compound & symmetry & theory & average speed of sound [km s⁻¹] \\
\hline
tetragonal CdSc$_{4}$O$_{6}$Br$_{2}$ & I4/mmm & ML-r²SCAN+rVV10 & 3.16 \\
Ca2ScTaN4 & P4332 & ML-DFT (r2SCAN) & 4.98 \\
hexagonal Sc$_{2}$Mn$_{3}$Sn & P6$_{3}$/mmc & ML-DFT (r2SCAN) & 3.47 \\
orthorhombic Pr$_{2}$NbFe$_{2}$Re$_{3}$B$_{8}$ & Immm & ML-DFT (r2SCAN) & 4.12 \\
Pb3MgO & Imm2 & ML-r²SCAN+rVV10 & 1.38 \\
rhombohedral CrAsF$_{6}$ & R$\bar{3}$ & ML-r²SCAN+U & 2.85 \\
CrNb2S6 & C2/m & ML-r²SCAN+rVV10 & 2.62 \\
tetragonal Nb$_{4}$WC$_{2}$N$_{2}$ & I4mm & ML-DFT (r2SCAN) & 4.96 \\
monoclinic Sr$_{2}$CrF$_{7}$ & P2$_{1}$/c & ML-r²SCAN+U & 3.01 \\
monoclinic Si$_{14}$H$_{14}$RuN$_{2}$Se$_{5}$S$_{2}$ & C2/c & ML-r²SCAN+rVV10 & 2.26 \\
cubic Fe$_{2}$Pd$_{2}$O$_{7}$ & Fd$\bar{3}$m & ML-r²SCAN+U & 4.44 \\
orthorhombic Pt$_{2}$Al & Pnma & ML-DFT (r2SCAN) & 2.30 \\
tetragonal YTi$_{5}$Si$_{4}$ & P4/m & ML-DFT (r2SCAN) & 5.13 \\
orthorhombic Nb$_{3}$MoV$_{2}$ & Fmm2 & ML-DFT (r2SCAN) & 2.71 \\
hexagonal CrPtGa & P6$_{3}$/mmc & ML-DFT (r2SCAN) & 2.42 \\
monoclinic YbPt$_{2}$Ti$_{3}$ & P2$_{1}$/c & ML-DFT (r2SCAN) & 2.39 \\